Crystal, Space group, Method, L*
orthorhombic ordered SrMg0.25Zn0.75, Pmm2, ML-r2SCAN, 85
CaY4Ga2, P42/mnm, ML-r2SCAN, 77
YGa3, P63/mmc, ML-r2SCAN, 86
tetragonal TiVFe4Si2, P4/mmm, ML-r2SCAN, 79
monoclinic Sc3Zn4Ge4, C2/m, ML-r2SCAN, 78
WVN, P21/c, ML-r2SCAN, 79
trigonal Ca2ScPd3, P-3m1, ML-r2SCAN, 81
CrCo2Rh9, P4/mmm, ML-r2SCAN, 89
trigonal SrCo3As2Pt3Rh4, P3m1, ML-r2SCAN, 81
tetragonal Ba2Pd3ZnAs4, P-4m2, ML-r2SCAN, 65
hexagonal ordered Hf0.25Zr0.75, P6_3/mmc, ML-r2SCAN, 83
monoclinic BaGaGe2Pd2, P2_1, ML-r2SCAN, 79
orthorhombic Ti2IrSi, Amm2, ML-r2SCAN, 80
YPtCuGa, F-43m, ML-r2SCAN, 81
SrMg3Ge2, Imma, ML-r2SCAN, 79
PdY2Ca3Zn3, Amm2, ML-r2SCAN, 83
tetragonal Th2MgS3, I4/mmm, ML-r2SCAN, 74
orthorhombic Sr2Sb3, Immm, ML-r2SCAN+rVV10, 74
orthorhombic Y2AgGe3, Fmmm, ML-r2SCAN, 78
CuAu3Al, Cmcm, ML-r2SCAN, 86
orthorhombic Nb6V20Sn5Mo9, Pmmm, ML-r2SCAN, 81
Hf3Al20SiAu4, P4/mmm, ML-r2SCAN, 82
orthorhombic ScTaGaAl, Pmmm, ML-r2SCAN, 76
Y2GaSi3Rh6, P6/mmm, ML-r2SCAN, 80
trigonal CaGeSi2, P-3m1, ML-r2SCAN, 73
monoclinic Zn4Ru, P2/m, ML-r2SCAN, 78
tetragonal MgAu7Nb2Bi2, I4/mmm, ML-r2SCAN, 82
tetragonal La2MgNi3Sb4, P-4m2, ML-r2SCAN, 74
orthorhombic Sm2TiNiCu2Ir3, Amm2, ML-r2SCAN, 80
hexagonal Ba2Mg6In3, P-62m, ML-r2SCAN, 78
cubic Au3Fe13, I2_13, ML-r2SCAN, 79
hexagonal Eu2IrGa3, P6_3/mmc, ML-r2SCAN, 76